Estimates, from a fitted model

# ML-estimated Vickers hardness [GPa]
P21/c N0.06C5.94H3S2, 2.03
PdNiCdY, 3.86
PbCo2Y2, 4.19
Lu2H6Pt3S9, 2.56
MnNiTm4, 3.02
Nb7.92Co5.08, 10.0
Ta0.74Mn2.26, 8.7
Ti1.7Cr1.3, 4.60
Mn0.06Fe0.94NiGe, 4.82
FeGe0.97Si0.03, 6.7
Hf0.6Nb0.4B2, 19.5
Ti0.82Ta0.1Ga0.6912Al0.3888, 4.86
Fe0.8Zn0.2O, 5.0
Fd-3m Ta2Nd, 3.23
CaBMo, 6.3
K2Ge2O5, 3.58